Crystal	Space group	Method	Predicted band gap [eV]
triclinic SrLa2GeRh2O2	P1, No. 1	ML-r²SCAN	0.00